Machine-learning estimates, not calculations

Formula & Functional & Work of interfacial separation [J/m²] \\
\hline
P63/mmc Ti2GaN(10-10) on I4/mcm W2B(101) & ML-r2SCAN+rVV10 & 2.83 \\
cubic YNi$_2$(110)/cubic Al(111) stack & ML-r2SCAN+rVV10 & 3.65 \\